{"compound": "ScIr4P2", "space_group": "P42/mnm, tetragonal", "method": "ML-r2SCAN meta-GGA", "shear modulus [GPa]": 84}